Neither calculated nor measured, every value below is a machine-learned model's estimate of what the named method would find. Some random noise has been added.

In ML-estimated r2SCAN, the dopant segregation energy associated with interstitial Al at the plane of contact between amorphous Ti0.6Zn0.4O1.6 and SiGe(001) (remark: an idealized interface; a learned potential made the glass) is -4.7 eV.
Going by ML-estimated r2SCAN, the best-site segregation energy for the Ru interstitial located at the SiGe(001)/Ir2Si (Co2Si type) boundary (remark: an idealized interface) should be -2.2 eV.
For the Cu_i defect at the interface of Ge(110) with an overlayer of ZrSi (remark: an idealized interface), the interface segregation energy (referenced to the dopant inside the semiconductor, negative if the best interface site attracts it) expected from ML-estimated r2SCAN is -1.71 eV.
With exchange and correlation described by ML-estimated r2SCAN, the best-site segregation energy (interface minus semiconductor interior) for the Au/Si(110) heterointerface hosting As on a host lattice site (remark: an idealized interface) is -1.01 eV.
System: Hf at an interstitial site at an interface site in the Er5Si3 (Mn5Si3 type)/Si(001) stack (remark: an idealized interface); functional: ML-estimated r2SCAN; bulk-to-interface segregation energy: -2.6 eV.
The best-site segregation energy obtained with ML-estimated r2SCAN for a single Al interstitial at the junction of In (body-centred tetragonal) and Si(111) (remark: an idealized interface) is about -1.8 eV.
For the segregation energy per atom (most stable interface position minus a position inside the semiconductor) for the Sb_Si substitutional defect at the boundary between SiGe(001) and a film of OsO2 (relaxed from COD 9007542) (remark: an idealized interface), the ML-estimated r2SCAN value is about -0.9 eV.
Result for the C interstitial at the interface of SiGe(001) with an overlayer of amorphous SiO1.22N0.52 (remark: an idealized interface; a learned potential made the glass), ML-estimated r2SCAN level, solute segregation energy (energy with the dopant at its preferred interface site less that with it in the semiconductor): about -1.62 eV.
Within the ML-estimated r2SCAN approximation, the interface segregation energy for the Al_i defect at the junction of Hf2Ga3 and Ge(111) (remark: an idealized interface) takes the value -2.79 eV.
Question: For an interstitial Ta atom at the interface of Ti3Au on Si(001) (remark: an idealized interface), what is the bulk-to-interface segregation energy in ML-estimated r2SCAN? Answer: -3.0 eV.
Evaluating the segregation energy (final minus initial energy as the dopant leaves the semiconductor interior for the best interface site) for the B interstitial where Mo3Ge meets SiGe(110) (remark: an idealized interface) with ML-estimated r2SCAN gives about -3.75 eV.
